# ML estimates for known or invented materials (not simulated directly)

formula & functional & remark & Young's modulus [GPa] \\
\hline
amorphous In2O3-ZnO-SnO2 (31.6 mol% In2O3 and 21.1 mol% SnO2, balance ZnO) & ML-r²SCAN+rVV10 & a learned potential made the glass & 108 \\